Rough figures, taken from calculations and perturbed at random

approximate HSE06 run on wurtzite GaN, phosphorus at a nitrogen site next to sulfur substituting for nitrogen finished: pair binding energy for a Fermi level at mid-gap = -0.11 eV
approximate HSE06 run on β-Ga2O3, C on O's site next to Hf on Ga's site (remark: the host may rearrange around C_O–Hf_Ga(+2)) finished: ε(+2/+1) above the valence band maximum = 2.53 eV
approximate HSE06 run on 4H-SiC [P63mc], Be_Si substitution next to an extra, interstitial H atom finished: ε(0/-1) − E_V = 0.24 eV
approximate HSE06 run on diamond cubic Si [Fd-3m], single O interstitial next to the Zn-on-Si substitution finished: binding energy (positive if they attract) (Zn_Si(-1) + O_i(0) → Zn_Si–O_i(-1)) = 0.01 eV
approximate HSE06 run on monoclinic HfO2, Sn_Hf substitutional defect adjacent to one Sn atom in place of a host Hf atom (remark: some electrons of Sn_Hf–Sn_Hf(-4) may be the host's own; the host may rearrange around Sn_Hf–Sn_Hf(-4)) finished: thermodynamic charge transition level (-2/-4) from the valence band = 5.4 eV
approximate HSE06 run on zinc-blende SiGe, B on Ge's site next to a vacancy of Ge, an ordered alloy (remark: B_Ge–v_Ge(0) can rearrange into a lower defect; v_Ge(0) can rearrange into a lower defect) finished: association energy for B_Ge(-1) + v_Ge(0) + h⁺ → B_Ge–v_Ge(0) = 0.18 eV
approximate HSE06 run on diamond, P_C-C_i pair finished: binding energy with the Fermi level at the valence band's top = -0.22 eV
approximate HSE06 run on ZnO, Li_int in the +1 charge state, wurtzite finished: migration barrier (along [0 0 1]) = 0.53 eV
approximate HSE06 run on alpha-quartz SiO2 [P3221], Al on Si's site next to B on Si's site (remark: the host may rearrange around Al_Si–B_Si(0)) finished: pair binding energy at total charge 0 = 1.19 eV
approximate HSE06 run on crystalline InGaZnO4, with Ga and Zn ordered in rows, Ga in place of one Zn atom paired with a N_O substitution finished: binding energy (positive if they attract) (between neutral defects) = 1.7 eV
approximate HSE06 run on zinc-blende GaAs, Te_As-V_As pair (remark: the host may rearrange around Te_As–v_As(0); Te_As–v_As can rearrange into a lower defect) finished: +2/0 thermodynamic level below the CBM = 0.91 eV
approximate r2SCAN run on α-Al2O3, Mn(i) in the +3 charge state, unpaired electrons: 2 (remark: If the spin changes on the way, to 4 unpaired electrons, the barrier in r2SCAN could be as low as 2.45 eV; In HSE06 the form with 4 unpaired electrons is 0.11 eV lower, and its own barrier is 2.27 eV) finished: diffusion barrier (in all three dimensions) = 3.8 eV